Estimates, from a fitted model

# ML-estimated Debye characteristic temperature [K]; ML-estimated ΔH_f [eV/atom]; ML-estimated bulk modulus [gigapascals]; ML-estimated atomic volume [Å³/atom]; ML-estimated highest phonon frequency [cm^-1]
LaReAs | 240 -0.78 108 22 247
CeW2Si2C | 360 -0.47 184 15.8 636
Al0.5Cu1.5Se1.9 | 240 -0.50 68 21 336
P-3m1 CuIr2Te3.93S0.07 | 160 -0.27 75 23 234
VGaO4 | 510 -2.29 111 11.9 990
Sr2CeGe2 | 230 -0.72 45.1 30 195
TmAuCu4 | 270 -0.33 134 14.6 287
YP4Rh4 | 410 -0.98 174 14.9 470
LuBAu | 280 -0.65 147 15.7 550
Yb2Mn2Te6Mo3Pb | 180 -0.62 43.4 26 276
Mn0.05Co0.95Cr2S4 | 380 -0.77 84 17.0 376
EuCdAg | 170 -0.34 44.9 26 150
Fe2Si4H6SO16 | 500 -2.04 60 10.5 2598
Ta5Mo2 | 290 -0.11 211 17.3 220
Al2Pt3O2 | 290 -1.54 218 13.0 605
CrSiS3 | 340 -0.86 40.4 19.2 636
Y2Co3 | 260 -0.22 92 17.5 246
TmIn2Ge2 | 220 -0.39 68 23 211
ScB4W | 810 -0.72 260 9.4 873
Tb3Y2B7W | 470 -0.59 137 14.7 709
Co5H6O3Br4 | 220 -0.72 20.7 14.7 2267
Li2Pt3C | 220 -0.33 152 12.9 767
YPd0.89Ba0.11NiO4 | 420 -2.11 159 11.6 666
Mg0.87Sc0.13 | 410 -0.06 41.8 23 301
Tm4MgCu | 190 -0.18 51 26 195
HfAl2Ga2 | 350 -0.37 99 17.1 331
Ga17Co10 | 410 -0.29 138 13.7 296
P-3m1 Sr3Ni2F12 | 330 -3.12 65 13.0 568
SrV2Ir2 | 260 -0.36 127 18.2 298
TeCuGa3 | 230 -0.22 49.5 21 219
Sn0.4Te0.7Pb0.6Se0.3 | 180 -0.38 43.6 31 52.8
La2Al3 | 310 -0.49 61 25 307